Surrogate-model predictions

At the estimated r2SCAN+rVV10 level, BaAg5(0001) (P6/mmm) deposited on RuAl(111) (Pm-3m) shows a work of separation of 2.53 J m-2. At the estimated r2SCAN+rVV10 level, Al2O3(100) (C2/m) deposited on Li2S(110) (Fm-3m) shows a work of separation of 0.69 J m-2. At the estimated r2SCAN+rVV10 level, Ni(111) on TaB(101) (CrB structure) (remark: this method has passed no lab check, and failed one on pairs that react) shows a work of separation of 4.17 J m-2. According to estimated r2SCAN+rVV10, Immm RbO(011) on Fm-3m KBr(100) has a work of separation of 0.23 J m-2. According to estimated r2SCAN+rVV10, LuTaO4(010) (P2/c) deposited on Cs2O(0001) (R-3m) has a work of separation of 0.4 J m-2. At the estimated r2SCAN+rVV10 level, CaTiO3(100) covered by Rh(111) (remark: this method failed a lab check: a work of adhesion's change between two substrates) shows a work of separation of 1.16 J m-2. According to estimated r2SCAN+rVV10, Nb3Pt(110) (Pm-3n) deposited on Gd3NbO7(100) (Cmcm) (remark: this method failed a lab check: work of separation) has a work of separation of 2.7 J m-2. At the estimated r2SCAN+rVV10 level, Ima2 Ba2In2O5(100) on Fm-3m SrF2(110) shows a work of separation of 1.25 J m-2. According to estimated r2SCAN+rVV10, Ta(110) (Im-3m) deposited on YPt3(100) (Pm-3m) has a work of separation of 5.51 J m-2. At the estimated r2SCAN+rVV10 level, TiRe(100) (Pm-3m) deposited on Y2Si2O7(110) (C2/m) (remark: this method failed a lab check: work of separation) shows a work of separation of 1.51 J m-2. At the estimated r2SCAN+rVV10 level, Au(100) (Fm-3m) deposited on NaInSe2(01-12) (R-3m) (remark: this method failed a lab check: work of separation) shows a work of separation of 0.92 J m-2. At the estimated r2SCAN+rVV10 level, Cu3Al(100) (Pmmn) deposited on MgAu(111) (Pm-3m) shows a work of separation of 2.34 J m-2.